ML estimates for materials that may not exist

At the ML model of the study of adsorption in HSE06 (starting from r2SCAN+D4's structures) level, a GeSb$_{4}$Se$_{7}$(10$\bar{1}$3) slab (space group P$\bar{3}$m1, No. 164) shows a ΔE$_{ads}$(CO) at the HSE06 level of -0.14 eV.
At the ML-RPBE level, a BC$_{35}$N$_{2}$(100) slab (space group Cm, No. 8) shows an OH adsorption energy (RPBE) of -0.30 eV.
According to ML-r²SCAN, an Y$_{4}$ZnC$_{2}$Bi(20$\bar{2}$1) slab (space group P$\bar{6}$m2, No. 187) has a r²SCAN ΔE$_{ads}$(O) of -2.80 eV.
According to ML-RPBE, a Sc$_{3}$GaN$_{2}$(10$\bar{1}$0) slab (space group P6$_{3}$/mmc, No. 194) has an OH adsorption energy (RPBE) of -1.69 eV.